At the ML-DFT-r2SCAN level, Ra3Mg4Mn2F18 (010) (P21/c, #14) shows an ionization potential of 5.1 eV. According to ML-DFT-r2SCAN, the (001) surface of KIn3Sb4S2O3 (P1) has an ionization potential of 4.2 eV. According to ML-DFT-r2SCAN, ZnScGaZrN4 (100) (Pc, #7) has an ionization potential of 4.7 eV. At the ML-DFT-r2SCAN level, MnTiN2 (110) (I-42d, #122) shows an ionization potential of 3.6 eV. According to ML-DFT-r2SCAN, Cs3InSb2 (20-1) (C2/m, #12) has an ionization potential of 2.4 eV. At the ML-r²SCAN+rVV10 level, AuGaSiF6 (010) (P-1, #2) shows an ionization potential of 7.0 eV. At the ML-DFT-r2SCAN level, Ca3TcO6 (10-11) (R-3, #148) shows an ionization potential of 3.5 eV. According to ML-DFT-r2SCAN, Li2BrF (100) (P4/mmm, #123) has an ionization potential of 6.8 eV. According to ML-DFT-r2SCAN, Ga2HfO5 (010) (Pnnm, #58) has an ionization potential of 7.6 eV. According to ML-DFT-r2SCAN, RaGdCuS3 (001) (Cmcm, #63) has an ionization potential of 4.1 eV. At the ML-r²SCAN+rVV10 level, Ag4HfTiSe6 (0001) (P3, #143) shows an ionization potential of 5.4 eV. At the ML-r²SCAN+rVV10 level, Al2S3 (0001) (P321, #150) shows an ionization potential of 6.2 eV. According to ML-r²SCAN+rVV10, SrPbCl4 (101) (P212121, #19) has an ionization potential of 7.2 eV. At the ML-DFT-r2SCAN level, CsLa3O5 (210) (Pnma, #62) shows an ionization potential of 4.2 eV. At the ML-DFT-r2SCAN level, Sr2ZnO3 (11-1) (C2/c, #15) shows an ionization potential of 3.9 eV. At the ML-DFT-r2SCAN level, the (111) surface of Pr2O2(CO3) (Fmm2) (remark: 4f levels left out) shows an ionization potential of 5.7 eV. According to ML-r²SCAN+U, Ba32OTe31 (0001) (R3m, #160) has an ionization potential of 3.9 eV. According to ML-DFT-r2SCAN, Cd2Zn3Se5 (30-2) (C2, #5) has an ionization potential of 6.0 eV. According to ML-DFT-r2SCAN, TiSnO3 (110) (I4/m, #87) has an ionization potential of 5.4 eV. At the ML-r²SCAN+rVV10 level, the (0001) surface of Co3P2S8 (P-3m1) shows an ionization potential of 6.1 eV. According to ML-DFT-r2SCAN, Sr24CrS5O36 (1-10) (P-1, #2) has an ionization potential of 2.3 eV. At the ML-r²SCAN+rVV10 level, Pt2TeO6 (10-10) (P31m, #157) shows an ionization potential of 6.4 eV. At the ML-r²SCAN+rVV10 level, BiTaCl8 (010) (C2/c, #15) shows an ionization potential of 8.0 eV. At the ML-r²SCAN+rVV10 level, KScTe2 (10-14) (R-3m, #166) shows an ionization potential of 4.6 eV. At the ML-r²SCAN+U+rVV10 level, the (11-1) surface of PuO2(SeO3) (P21/m) shows an ionization potential of 7.6 eV. According to ML-r²SCAN+rVV10, the (10-1) surface of As2OSe2 (P-1) has an ionization potential of 5.5 eV. At the ML-DFT-r2SCAN level, SrIr2O4 (201) (Pmmn, #59) shows an ionization potential of 3.7 eV. According to ML-r²SCAN+U, Gd2MgMnO6 (11-2) (P21/c, #14) has an ionization potential of 6.2 eV. At the ML-DFT-r2SCAN level, Sr5Si2N6 (001) (C2/m, #12) shows an ionization potential of 1.8 eV. According to ML-DFT-r2SCAN, SrMg2F6 (110) (P42/mnm, #136) has an ionization potential of 8.5 eV. According to ML-r²SCAN+D4, Rb4Ag4BrF15 (010) (Cm, #8) has an ionization potential of 7.2 eV. At the ML-DFT-r2SCAN level, C3H12N12O2 (010) (P-1, #2) shows an ionization potential of 6.1 eV.